Estimates, from a fitted model

For each compound: ML-estimated atomic volume [Å³]; ML-estimated indentation hardness [GPa]; ML-estimated total thermal conductivity [W/(m K)]; ML-estimated Debye temperature θ_D [K]
Re2I4N3O3 | 25 2.0 2.4 137
C<sub>2</sub>I<sub>4</sub>O<sub>4</sub>S<sub>3</sub> | 26 1.3 1.6 136
C<sub>12</sub>Co<sub>8</sub>La<sub>21</sub>Sb<sub>7</sub> | 23 4.4 1.5 245
Rb2Ti2SrO6 | 15.7 5.3 1.5 359
Br<sub>7</sub>H<sub>15</sub>N<sub>6</sub>Ta<sub>2</sub> | 14.7 1.0 1.2 195
F<sub>6</sub>PRb<sub>2</sub> | 17.3 1.2 1.1 179
LaTeP | 27 3.4 1.6 253
As<sub>2</sub>F<sub>2</sub>HfO<sub>6</sub> | 14.3 5.1 3.5 321
KPrMo$_{2}$S$_{8}$ | 25 1.9 1.3 208
DySiRh$_{2}$ | 16.5 9 18 339
BBrCuH<sub>4</sub>S<sub>4</sub> | 16.1 1.9 1.3 240
S3SbZn3 | 22 2.8 1.6 277
CoF<sub>10</sub>Y<sub>6</sub> | 15.8 6.6 1.8 362
Pd0.61Ru0.39O2 | 10.8 10 12 436
HgK<sub>2</sub>SnTe<sub>4</sub> | 34 0.80 0.53 133
InSnS3 | 23 1.7 1.1 216